Properties predicted by machine learning for known or invented materials (not simulated directly):

Q: What does ML-r2SCAN+rVV10 give for Pnma LaGaO3(100) on R-3m RbDyO2(10-14) (remark: this method failed a lab check)?
A: The W_sep is 1.00 J m⁻².

Task: estimate the ML-r2SCAN+rVV10 result for a LuPd(100)/NdN(100) junction, fit 2 (remark: this method failed a lab check).
Answer: W_sep 1.94 J m⁻²

Task: estimate the ML-r2SCAN+rVV10 result for Fm-3m PtIn2(110) on Pbam Ca2SnO4(111) (remark: this method failed a lab check).
Answer: W_sep 1.01 J m⁻²

Q: What does ML-r2SCAN+rVV10 give for a Ti2AlN(0001)/TmIn3(100) junction (remark: this method failed a lab check)?
A: The W_sep is 3.32 J m⁻².

Task: estimate the ML-r2SCAN+rVV10 result for Pm-3m CsPbBr3(100) on F-43m GaAs(100) (remark: this method failed a lab check).
Answer: W_sep 0.58 J m⁻²

Task: estimate the ML-r2SCAN+rVV10 result for a monoclinic BiVO4(010)/TiAl3(112) junction, fit 4 (remark: this method failed a lab check).
Answer: W_sep 2.13 J m⁻²

Task: estimate the ML-r2SCAN+rVV10 result for Pnma MgB4(001) on F-43m InP(110) (remark: this method failed a lab check).
Answer: W_sep 1.62 J m⁻²

Task: estimate the ML-r2SCAN+rVV10 result for Pbcn MgNb2O6(100) on P-4m2 CdZnTe2(112) [zincblende (110)] (remark: this method failed a lab check).
Answer: W_sep 0.61 J m⁻²

Task: estimate the ML-r2SCAN+rVV10 result for a MgMoO4(110)/rhombohedral Al2O3(01-12) junction (remark: this method failed a lab check).
Answer: W_sep 1.00 J m⁻²

Task: estimate the ML-r2SCAN+rVV10 result for a rhombohedral GeTe(11-20)/PtSi(100) junction (remark: this method failed a lab check).
Answer: W_sep 1.50 J m⁻²

Task: estimate the ML-r2SCAN+rVV10 result for an InAs(100)/LaS(100) junction (remark: this method failed a lab check).
Answer: W_sep 1.32 J m⁻²

Task: estimate the ML-r2SCAN+rVV10 result for Fddd TiSi2(111) on P63/mmc RhTe(10-10) (remark: this method failed a lab check).
Answer: W_sep 1.64 J m⁻²

Task: estimate the ML-r2SCAN+rVV10 result for a ZrSi2(010)/GaP(110) junction (remark: this method failed a lab check).
Answer: W_sep 2.10 J m⁻²

Q: What does ML-r2SCAN+rVV10 give for a PdTe(10-10)/LiZnP(110) junction (remark: this method failed a lab check)?
A: The W_sep is 0.74 J m⁻².

Q: What does ML-r2SCAN+rVV10 give for Pnma PdSi(011) on Pna21 BeSiN2(010) (remark: this method failed a lab check)?
A: The W_sep is 1.95 J m⁻².

Task: estimate the ML-r2SCAN+rVV10 result for P63/mmc Mo2GaC(0001) on P-4m2 Ga2AsP(100) [zincblende (110)] (remark: this method failed a lab check).
Answer: W_sep 3.28 J m⁻²

Task: estimate the ML-r2SCAN+rVV10 result for P-3m1 MgCl2(0001) on I4/mmm BaO2(001) (remark: this method failed a lab check).
Answer: W_sep 0.25 J m⁻²

Task: estimate the ML-r2SCAN+rVV10 result for Fm-3m KI(110) on P-31m CaSb2O6(10-11) (remark: this method failed a lab check).
Answer: W_sep 0.53 J m⁻²

Q: What does ML-r2SCAN+rVV10 give for a CoGe(100)/LaCuOS(001) junction (remark: this method failed a lab check)?
A: The W_sep is 1.87 J m⁻².

Task: estimate the ML-r2SCAN+rVV10 result for a Pt3Si(10-1)/Na3OCl(110) junction (remark: this method failed a lab check).
Answer: W_sep 1.32 J m⁻²

Task: estimate the ML-r2SCAN+rVV10 result for a hexagonal C(0001)/bcc W(110) junction (remark: this method failed a lab check).
Answer: W_sep 0.81 J m⁻²

Task: estimate the ML-r2SCAN+rVV10 result for R-3c Al2O3(0001) on P63/mmc Hf2S(0001) (remark: this method failed a lab check).
Answer: W_sep 2.27 J m⁻²

Q: What does ML-r2SCAN+rVV10 give for a Mg(10-11)/Zr2Si(101) junction, fit 2 (remark: this method failed a lab check)?
A: The W_sep is 2.07 J m⁻².

Task: estimate the ML-r2SCAN+rVV10 result for a Ti3Se4(10-10)/TiSi(210) junction (remark: this method failed a lab check).
Answer: W_sep 1.47 J m⁻²